Machine-learning estimates, not calculations

Formula	Space group	Case	Functional	Remark	Result
rock-salt MgO	-	nearest-neighbour pair of Nb at a site normally held by Mg and Hf at a site normally held by Mg	ML-HSE06	shallow levels aren't counted	transition level above valence band (+5/+4) 1.82 eV
beta-Si3N4	P63/m	O interstitial beside Ga on the Si site	ML-estimated HSE06	shallow levels aren't counted	transition level for +1/0 relative to the VBM 0.22 eV
quartz (SiO2)	P3221	P_O-Fe_i complex	ML-HSE06	shallow levels aren't counted	position of the +3/+2 level above the VBM 0.49 eV
monoclinic HfO2	P21/c	Co_i-Na_i pair	estimated HSE06	shallow levels aren't counted	(+1/0) level measured from the valence band maximum 4.74 eV
HfZrO4	Pc	Fe on Zr's site next to Y on Hf's site, an ordered alloy	estimated HSE06	shallow levels aren't counted	-4/-5 charge-state transition energy above the VBM 5.55 eV
α-Al2O3	-	nearest-neighbor pair of a Cu interstitial and C replacing an Al atom	estimated HSE06	shallow levels aren't counted	+2/+1 level relative to the VBM 4.04 eV